Surrogate-model predictions

- Tl(0001) on top of orthorhombic perovskite-structured LaGaO3(010): surrogate r2SCAN+rVV10 (remark: this method failed a lab check: a work of adhesion's change between two substrates) work of separation 1.33 J/m²
- film of PtTe(0001) on YPd3(100): surrogate r2SCAN+rVV10 work of separation 1.91 J/m²
- film of AgGaSe2(101) on ZnCl2(010): surrogate r2SCAN+rVV10 work of separation 0.53 J/m²
- film of Ti3AlN(110) on hexagonal Co(0001): surrogate r2SCAN+rVV10 work of separation 4.36 J/m²
- I4/mmm In(001) on Fm-3m Pt(110): surrogate r2SCAN+rVV10 work of separation 3.78 J/m²
- film of Sc2C(0001) on Si2N2O(010): surrogate r2SCAN+rVV10 (remark: this method failed a lab check: work of separation) work of separation 3.12 J/m²
- film of MnPt(110) on Pt5Se4(001): surrogate r2SCAN+rVV10 work of separation 2.2 J/m²
- film of Ti3Al(0001) on LaPt2(111): surrogate r2SCAN+rVV10 work of separation 3.5 J/m²
- film of CsICl2(01-12) on hexagonal GaN(0001)A: surrogate r2SCAN+rVV10 work of separation 1.02 J/m²
- film of Sc3InN(100) on CuAlS2(110): surrogate r2SCAN+rVV10 (remark: this method failed a lab check: work of separation) work of separation 1.7 J/m²
- R-3m RbLuSe2(0001) on R-3m KLaO2(0001): surrogate r2SCAN+rVV10 work of separation 0.96 J/m²
- film of MgH2(100) on GdAlO3(001): surrogate r2SCAN+rVV10 work of separation 1.94 J/m²
- film of BaMg2Sb2(0001) on SrCaSi(001): surrogate r2SCAN+rVV10 work of separation 1.32 J/m²
- film of LiPd(10-10) on CaZrO3(001): surrogate r2SCAN+rVV10 (remark: this method failed a lab check: work of separation) work of separation 1.37 J/m²
- film of AlInP2(100) [zincblende (110)] on hexagonal BN(0001): surrogate r2SCAN+rVV10 work of separation 0.28 J/m²
- film of TaSi2(0001) on SrZn2As2(10-11): surrogate r2SCAN+rVV10 (remark: this method failed a lab check: work of separation) work of separation 1.45 J/m²
- film of AlSb(110) on HfSiO4(100): surrogate r2SCAN+rVV10 work of separation 1.05 J/m²
- film of NbAu2(11-20) on Si3Ge(110) [diamond structure (100)]: surrogate r2SCAN+rVV10 (remark: this method failed a lab check: work of separation) work of separation 2.89 J/m²
- film of Ru(0001) on Hf3Al3C5(0001): surrogate r2SCAN+rVV10 work of separation 4.02 J/m²
- film of BaCeO3(010) on CaTe(100): surrogate r2SCAN+rVV10 work of separation 0.94 J/m²
- C2/m TaSb2(001) on I-42m Zr3GeO8(001): surrogate r2SCAN+rVV10 (remark: this method failed a lab check: work of separation) work of separation 1.89 J/m²
- film of BaPd(111) on MnAl(001): surrogate r2SCAN+rVV10 work of separation 1.92 J/m²
- R-3m Pt2Te3(0001) on I4/mcm Hf2Ge(112): surrogate r2SCAN+rVV10 work of separation 1.93 J/m²
- film of TiSi2(010) (Fddd) on Fe3Al2Si3(001): surrogate r2SCAN+rVV10 (remark: this method failed a lab check: work of separation) work of separation 3.28 J/m²